Estimated by a model fitted to DFT

formula & method & remark & result \\
\hline
Cu$_{3}$Al (100) grown on Ti$_{5}$Si$_{3}$ (10-10) & ML-predicted r²SCAN+rVV10 & - & interface separation energy 3.4 J/m2 \\
Pd(111) on SiC(11−20) (4H structure) & ML-predicted r²SCAN+rVV10 & this method failed its lab check & work of interfacial separation per unit area 3.8 J/m2 \\
Mo$_{2}$GaC (10-10) grown on Co$_{2}$AlSi$_{2}$ (11-20) & ML-predicted r²SCAN+rVV10 & - & interface separation energy 2.1 J/m2 \\
Immm LiC(112) on C2/m Sb2AsS2(20-1) & ML-predicted r²SCAN+rVV10 & - & interface separation energy 0.4 J/m2 \\
TaP (001) grown on Nb$_{5}$Se$_{4}$ (110) & ML-predicted r²SCAN+rVV10 & - & interface separation energy 3.1 J/m2 \\
Li (110) deposited on TaN-terminated Ta$_{2}$N (10−11) & ML-predicted r²SCAN+rVV10 & this method has passed no lab check, and failed one on pairs that react & work of interfacial separation per unit area 2.1 J/m2 \\
TiAl$_{3}$ (101) grown on CuPN$_{2}$ (110) & ML-predicted r²SCAN+rVV10 & this method failed a lab check: work of separation & interface separation energy 2.8 J/m2 \\
cubic ZrO$_{2}$ (111) grown on MgO$_{2}$H$_{2}$ (0001) & ML-predicted r²SCAN+rVV10 & - & interface separation energy 0.5 J/m2 \\